Predictions of a model fitted to DFT (not first-principles results).

With ML-r2SCAN with HSE06's shift, we obtain for amorphous Ti74B17Co9 oxide (remark: a learned potential made the glass; this method failed a lab check) an estimated Tauc gap energy ET of 4.0 eV. With ML-r2SCAN with HSE06's shift, we obtain for amorphous Si61Bi31B8 oxide (remark: a learned potential made the glass; this method failed a lab check) an estimated Tauc gap energy ET of 4.5 eV. Calculations on amorphous Hf35.2Sc1.5O45N18.4 with ML-r2SCAN with HSE06's shift (remark: a learned potential made the glass; this method failed a lab check) yield an estimated Tauc gap energy ET of 3.7 eV. Calculations on amorphous Ni oxynitride with 55% N with ML-r2SCAN with HSE06's shift (remark: a learned potential made the glass; this method failed a lab check) yield an estimated Tauc gap energy ET of 2.8 eV.